Learned estimates of DFT results for possibly hypothetical materials (not first-principles results).

[ML-r²SCAN+rVV10] Mg4Ca6Rb3K2Br25 (space group P21/c, No. 14): electron effective mass = 0.4 electron masses
[ML-r²SCAN] Ru2Pd2Ti3Sr3F30 (space group R-3m, No. 166): electron effective mass = 29 electron masses
[ML-r²SCAN+rVV10] NbO2F5 (space group Imm2, No. 44): electron effective mass = 6 electron masses
[ML-r²SCAN] AmBa2NaO6 (space group Fm-3m, No. 225): electron effective mass = 21 electron masses
[ML-r²SCAN+rVV10] TiO4Se (space group Pc, No. 7): electron effective mass = 2.4 electron masses
[ML-r²SCAN] AlScTeO6 (space group P312, No. 149): electron effective mass = 1.0 electron masses
[ML-r²SCAN] Cu2Cd3Zn2Rb3F17 (space group P-1, No. 2): electron effective mass = 19 electron masses
[ML-r²SCAN+rVV10] Ir2Cu2ZrMg2Br18 (space group P21/c, No. 14): electron effective mass = 5 electron masses